Surrogate-model predictions for possibly hypothetical materials

When a HfIr$_3$ contact to 4H-SiC(0001) is calculated with ML-r²SCAN with HSE06 band edges (remark: this method failed a lab check), the Schottky barrier to the conduction band is 1.4 eV.
When a ReSi contact to AlN(000$\bar{1}$) is calculated with ML-r²SCAN with HSE06 band edges (remark: this method failed a lab check), the Schottky barrier to the conduction band is 1.8 eV.
When AgZn on InAs(001) is calculated with ML-r²SCAN with HSE06 band edges (remark: this method failed a lab check), the Schottky barrier to the conduction band is -0.3 eV.
When a Fe contact to β-Ga$_2$O$_3$(100) is calculated with ML-r²SCAN with HSE06 band edges (remark: this method failed a lab check), the Schottky barrier to the conduction band is 0.3 eV.
We ran ML-r²SCAN with HSE06 band edges on a ZrCr$_2$ contact to Ge(110) (remark: this method failed a lab check) and found that its Schottky barrier to the conduction band is 0.5 eV.
We ran ML-r²SCAN with HSE06 band edges on a HfSi$_2$ contact to AlGaN$_2$(000$\bar{1}$) (remark: this method failed a lab check) and found that its Schottky barrier to the conduction band is 1.9 eV.
We ran ML-r²SCAN with HSE06 band edges on a LaRu$_2$ contact to AlN(000$\bar{1}$) (remark: this method failed a lab check) and found that its Schottky barrier to the conduction band is 2.9 eV.
We ran ML-r²SCAN with HSE06 band edges on an ErGa$_3$ contact to ZnS(001) (remark: this method failed a lab check; 4f levels left out) and found that its Schottky barrier to the conduction band is 0.8 eV.